Surrogate-model predictions

## zinc-blende BN, one K atom in an interstitial position as a nearest neighbour of the Mn interstitial
estimated HSE06 results
binding energy of the pair in charge state +4: -1.54 eV

## wurtzite ZnO, Ag at a site normally held by Zn with one Y atom in place of a host Zn atom as its nearest neighbour
ML-estimated HSE06 results
binding energy (Fermi level at mid-gap): 0.55 eV

## α-Al2O3 (R-3c), Li_Al-Li_Al pair
estimated HSE06 results
pair binding energy for a Fermi level at the conduction band's bottom: -1.89 eV

## 3C-SiC, nearest-neighbour configuration of one Mg atom in place of a host C atom and substitutional P on the Si site
ML-HSE06 results
binding energy with pair and constituents neutral: 2.67 eV

## alpha-quartz SiO2, nearest-neighbour pair of substitutional Ag on the Si site and Hf occupying one Si site
surrogate HSE06 results
binding energy (positive if they attract) (Ag_Si(-3) + Hf_Si(0) → Ag_Si–Hf_Si(-3)): 0.22 eV

## m-HfO2, first-neighbour pair formed by substitutional Al on the Hf site and one Hf atom in an interstitial position
estimated HSE06 results
binding energy (positive if they attract) (Al_Hf(-1) + Hf_i(-1) → Al_Hf–Hf_i(-2)): 0.73 eV

## wurtzite AlN (P63mc), extra Mn atom between lattice sites next to an empty N lattice site
ML-estimated HSE06 results
binding energy (positive if they attract) (v_N(-2) + Mn_i(0) → v_N–Mn_i(-2)): 2.74 eV

## diamond, Mo at a C site beside a Ge_C substitution
estimated HSE06 results
complex binding energy with E_F at mid-gap: -0.84 eV